Estimates, from a fitted model

compound | ML-estimated mean atomic volume [Å³ per atom]
RbMgP [P63/mmc]: 27
ordered Na0.5K0.5S: 27
BaCe2Fe2O7: 13.5
NaTc4H4S3BrN2: 15.7
S2O5: 16.0
K3AlTe3: 38
NaLaAs2Se6: 26
Li2Hf3OH12: 8.5
Zn2Mo2.9Se0.1O8: 11.1
PrRu2S5: 18.3
Rb5LiSi2ZnO8: 16.8
BaNa2P2FeO8: 12.7
GdScAg [P-62m, No. 189]: 24
Te13Eu: 33
Pr5Ni4: 23
Ho6RuBi2: 27
C4BrF: 15.9
Cs2Ga2Ge3O10 [C2]: 16.9
EuLiBi: 28
CsTiP2O7F: 15.1
Pr2Dy3S7 [C2/m]: 23
Dy6WO12: 13.6
EuMnSnAs4: 23
Cs2P11S16: 25